# A fitted model's guesses for materials that may not exist

[ML-r2SCAN+rVV10] Na₂SnGeP₂(112̄0) surface in P3m1: ionization potential (IP) = 3.96 eV
[ML-r2SCAN] BaAl₅Ni₃Pt₇ in R3m: intrinsic resistivity at 300 K = 25.3 μΩ·cm
[ML-r2SCAN+rVV10] CoSi₂(111)/monolayer GeS: rigid work of separation = 1.18 J m-2
[ML-HSE06] NiIr4Pt2Rh2 in C2/m: estimated VBM–CBM gap = 0.00 eV
[ML-r2SCAN] HfN/F-terminated diamond(110) metal-semiconductor junction: energy per unit interface area = -3.81 J m-2
[ML-r2SCAN] MgGeTeO₆(100) surface in P4₂nm: γ_surf = 1.33 J m-2
[ML-r2SCAN+rVV10 with HSE06 band edges] ordered In₀.₅Ga₀.₅As in I4̄2d, Co substituting for Ga (Co_Ga), at the allowed chemical potentials that minimize its formation energy (remark: further charges may be stable): defect formation energy E^f for a mid-gap Fermi level = 1.09 eV
[an ML model of the study of adsorption in HSE06+D4 (starting from r2SCAN's structures)] Hf₃Cu₂Sn₃(130) surface in Cmcm: adsorption energy of oxygen from HSE06 with the D4 dispersion correction = -2.87 eV